Surrogate-model predictions

We ran ML-estimated HSE06 on the 1NN complex of a single Te atom replacing Si with substitutional As on the Si site in 4H-SiC in P63mc (remark: shallow levels aren't counted) and found that its +3/+2 charge-state transition energy above the VBM is 1.75 eV. We ran surrogate HSE06 on the Mo_Ga substitutional defect directly beside a vacancy on the Ga sublattice in β-Ga2O3 (remark: shallow levels aren't counted) and found that its -1/-2 level relative to the VBM is 2.91 eV.